Output of a DFT surrogate for materials that may not exist.

compound	symmetry	case	theory	formation energy of a close antisite pair [eV]
InAg4Ca	F-43m, no. 216	Ca–Ag antisite pair, charge: 0	ML-DFT (r2SCAN)	1.4
SrCr2As2	I4/mmm	As and Cr on each other's sites, charge: 0	ML-DFT (r2SCAN)	3.8
Al4GaSb5	Imm2, no. 44	Al–Ga antisite pair, charge: 0	ML-r2SCAN+rVV10	0.0
Zr3Se	P4_2/n, no. 86	Se–Zr antisite pair, charge: 0	ML-DFT (r2SCAN)	2.9
ZnAgBr3	R-3, no. 148	Ag–Zn antisite pair, charge: 0	ML-DFT (r2SCAN)	0.5
NiCoSi4	P4/mmm, no. 123	Co–Ni antisite pair, charge: 0	ML-DFT (r2SCAN)	0.0
Ca4Bi6O12Te	I-43m	Bi and Ca on each other's sites, charge: 0	ML-DFT (r2SCAN)	1.0
CdPdNd	Pnma, no. 62	Cd–Pd antisite pair, charge: 0	ML-DFT (r2SCAN)	0.9
CaCu3Ge2	C2/m	Ge and Cu on each other's sites, charge: 0	ML-DFT (r2SCAN)	1.0
Hf3Nb3V15Ni7Mo18	Pm	Nb and Mo on each other's sites, charge: 0	ML-DFT (r2SCAN)	-0.3
Cu2Ta2Hf2O11	Pbcn, no. 60	Cu–Ta antisite pair, charge: 0	ML-DFT (r2SCAN)	1.9
YMg2B2N4Br	P-3m1	B and Y on each other's sites, charge: 0	ML-DFT (r2SCAN)	5.0
AsTaS2	P63/mmc	As and Ta on each other's sites, charge: 0	ML-DFT (r2SCAN)	4.8
FeMgB4	Cmmm, no. 65	Mg–B antisite pair, charge: 0	ML-DFT (r2SCAN)	5.0
RhSc2B6	Pbam, no. 55	Rh–Sc antisite pair, charge: 0	ML-DFT (r2SCAN)	3.5
In4AsP3	P-43m	As and In on each other's sites, charge: 0	ML-DFT (r2SCAN)	3.1
Nb2Ir9Ta	P4/mmm, no. 123	Nb–Ta antisite pair, charge: 0	ML-DFT (r2SCAN)	-0.1
Au3Nb5	P6_3/mcm, no. 193	Nb–Au antisite pair, charge: 0	ML-DFT (r2SCAN)	0.9
AuGe	Pmma, no. 51	Au–Ge antisite pair, charge: 0	ML-DFT (r2SCAN)	0.7
Mn4Ag4Y3	Immm, no. 71	Mn–Ag antisite pair, charge: 0	ML-DFT (r2SCAN)	0.1
cobalt dititanate	C2/c, no. 15	Co–Ti antisite pair, charge: 0	ML-r2SCAN+U	0.8
Sn3VGd2O11	Cmce, no. 64	Gd–Sn antisite pair, charge: 0	ML-DFT (r2SCAN)	1.7
WTi2O7	P2_1/c, no. 14	W–Ti antisite pair, charge: 0	ML-DFT (r2SCAN)	1.0
Cr2PoO4	Pnma	Cr and Po on each other's sites, charge: 0	ML-r2SCAN+U	4.1